Learned estimates of DFT results for materials that may not exist (not calculations)

[ML-r2SCAN+rVV10 with HSE06 band edges] MgGeP2(101) [I-42d] covered by K2SnCl6(100) [Fm-3m]: conduction offset (film less substrate) = -1.21 eV
[ML-r2SCAN+rVV10 with HSE06 band edges] R-3c AlF3(10-14) on P-4m2 AlGaAs2(100) [zincblende (110)]: conduction offset (film less substrate) = 1.86 eV
[ML-r2SCAN+rVV10 with HSE06 band edges] P4/nmm BaHBr(001) on R-3m KTbS2(10-14) (remark: 4f levels left out): conduction offset (film less substrate) = 0.53 eV
[ML-r2SCAN+rVV10 with HSE06 band edges] GeO2(110) [P4_2/mnm] covered by SmSF(001) [P4/nmm] (remark: 4f levels left out): conduction offset (film less substrate) = -0.11 eV